| compound | method | remark | Schottky barrier to the conduction band [eV] |
|---|---|---|---|
| LuSi/BeTe(001) interface | ML-r2SCAN with HSE06 band edges | this method failed a lab check | 1.4 |
| YS/Si(001) interface, with segregated P | ML-r2SCAN with HSE06 band edges | this method failed a lab check | 0.5 |
| ScPt3 on Si(001), with segregated Sc | ML-r2SCAN with HSE06 band edges | this method failed a lab check | 0.5 |
| LaPd5 on AlGaSb2(001) | ML-r2SCAN with HSE06 band edges | this method failed a lab check | 0.4 |